ML-r²SCAN+rVV10 gives hexagonal KNSeO₆(0001) (P-6c2) an ionization potential of 5.15 eV.